# Surrogate-model predictions for known or invented materials (not first-principles results)

- Cu2MnRu2O8 (Pmn21): ML-r2SCAN+U predicted band gap 0.00 eV
- KCuHfF$_{7}$ (#63): ML-r2SCAN+U electron effective mass m* 13.6 m0
- interface of aluminum arsenide with gallium phosphide, pseudomorphic on GaAs(001): ML-HSE06 with spin–orbit coupling (remark: this method failed a lab check) CBO (GaP − AlAs) -0.07 eV
- amorphous As80Se10S10: ML-r2SCAN+rVV10 (remark: a learned potential made the glass) E$_{form}$ 0.07 eV atom⁻¹
- Pb$_{3}$TeO$_{4}$I$_{2}$ (#38): ML-r²SCAN effective mass (holes) 1.13 m0
- germanium disulfide (#14), substitutional nitrogen impurity at the sulfur site (N$_{\mathrm{S}}$): ML-r2SCAN+rVV10 with HSE06 band edges (remark: further charges may be stable) ε(0/-1) − E$_{v}$ 1.37 eV
- a-(La$_{2}$O$_{3}$)$_{0.77}$(PbO)$_{0.23}$: ML-r²SCAN (remark: a learned potential made the glass) low-frequency dielectric constant 25.8
- In$_{7}$AlAs$_{8}$ (#216), neutral aluminum vacancy (V$_{\mathrm{Al}}$), μ_Al at the Al-rich limit: ML-r2SCAN+rVV10 ΔE$_{f}$ 4.16 eV
- LiGeSeS (#4): ML-vdW-DF-cx predicted band gap 1.36 eV
- SrGe2 (Pnma), Sr vacancy, in the growth that favours it most: ML-r2SCAN with HSE06 band edges (remark: further charges may be stable) defect formation energy with E$_{F}$ halfway between the VBM and CBM 1.65 eV
- (110)-oriented SrZn$_{11}$GaAu$_{5}$ surface (#71): ML-r²SCAN E$_{surf}$ 0.86 J/m^2
- In2Ga2AsP3 (C2), interstitial P: ML-r2SCAN+rVV10 with HSE06 band edges (remark: further charges may be stable) ε(0/-1) − E$_{v}$ 1.08 eV
- ruthenium aluminide (110)/lithium fluoride (100) stack: ML-r2SCAN+rVV10 (remark: this method failed a lab check) work of separation per unit area 0.40 J/m^2
- InAsSe3 (C2/m), Ni on As's site, in the growth that favours it most: ML-r2SCAN+rVV10 with HSE06 band edges (remark: further charges may be stable) defect formation energy with E$_{F}$ halfway between the VBM and CBM 1.10 eV
- Pr$_{5}$Cu$_{6}$P$_{10}$Ir$_{9}$ (#150): ML-r2SCAN+rVV10 modulus of elasticity in shear 74 GPa
- Li₂MgSiTe₄ (I4̄2m), (1 0 2)-oriented surface, from the bulk band edges: ML-r2SCAN+rVV10 ionization potential 5.77 eV